{"compound": "YNbO4", "space_group": "P4/nbm", "method": "ML-r2SCAN+SOC", "coefficient α of the SOC-induced valence-band spin splitting [eV Å]": 0.0000}